Estimates for ideal, clean interfaces

Compound, Functional, Remark, W_sep [J m-2]
Fddd TiGe2(111) on Cmcm ScSi(001), ML-predicted r2SCAN+rVV10, -, 2.2
Li₃As(10-10) (P6₃/mmc) covered by KLuS₂(10-14) (R-3m), ML-predicted r2SCAN+rVV10, -, 0.6
La₂TiO₅(001) (Pnma) covered by BaMgF₄(010) (Cmc2₁), ML-predicted r2SCAN+rVV10, -, 1.1
R-3m PdCoO2(01-12) on I41/amd TbVO4(100), ML-predicted r2SCAN+rVV10, this method failed a lab check: work of separation, 1.2
Cu₃Ge(001) (Pmmn) covered by Bi(01-12) (R-3m), ML-predicted r2SCAN+rVV10, -, 1.3
Fm-3m LaSe(100) on Im-3m Fe(110), ML-predicted r2SCAN+rVV10, -, 1.7
P4/mmm MnPd(110) on I4/mmm Dy2O2Te(102), ML-predicted r2SCAN+rVV10, this method failed a lab check: work of separation, 1.6
Fd-3m MgIn2S4(100) on I41/a CaZnF4(001), ML-predicted r2SCAN+rVV10, -, 0.5
SnF₄(001) (I4/mmm) covered by CuAl(001) (C2/m), ML-predicted r2SCAN+rVV10, this method failed a lab check: work of separation, 1.7
Pm-3m HoRh(111) on P4/mbm Mo3B2(110), ML-predicted r2SCAN+rVV10, -, 4.3
ZrNi₃(10-10) (P6₃/mmc) covered by V(111) (Im-3m), ML-predicted r2SCAN+rVV10, -, 4.7
I4/mmm Pa(101) on P63mc AlN(11-20), ML-predicted r2SCAN+rVV10, this method failed a lab check: work of separation, 3.1
TiS₂(0001) (P-3m1) covered by B₆O(10-11) (R-3m), ML-predicted r2SCAN+rVV10, -, 1.5
C2/m Ni3Sn4(20-1) on Cmcm ZrTe5(010), ML-predicted r2SCAN+rVV10, -, 0.7
Pm-3n W(110) on Pm-3m TmTl(110), ML-predicted r2SCAN+rVV10, -, 3.3
CaAg(001) (Cmcm) covered by ZrGe(001) (Pnma), ML-predicted r2SCAN+rVV10, -, 1.7
Os(0001) on MoB2(10−14) (rhombohedral MoB2 structure), ML-predicted r2SCAN+rVV10, "this method has passed no lab check, and failed one on pairs that react", 4.4
Bi₂Ir₂O₇(100) (Fd-3m) covered by In(001) (I4/mmm), ML-predicted r2SCAN+rVV10, -, 2.1
TaAs(103) (I4₁md) covered by Cd(10-10) (P6₃/mmc), ML-predicted r2SCAN+rVV10, -, 1.2
P63/mmc NbSe2(0001) on Pnma PtSi(100), ML-predicted r2SCAN+rVV10, -, 1.1
Gd₂BiO₂(101) (I4/mmm) covered by Pd₄S(110) (P-42₁c), ML-predicted r2SCAN+rVV10, -, 2.4
In(101) on top of rutile-type OsO₂(110), ML-predicted r2SCAN+rVV10, "this method has passed no lab check, and failed one on pairs that react", 1.7
CdSe(10-10) (P6₃mc) covered by NbPd₃(101) (I4/mmm), ML-predicted r2SCAN+rVV10, this method failed a lab check: work of separation, 2
ZrSi(010) (Cmcm) covered by NiMnSb(111) (F-43m), ML-predicted r2SCAN+rVV10, -, 2.7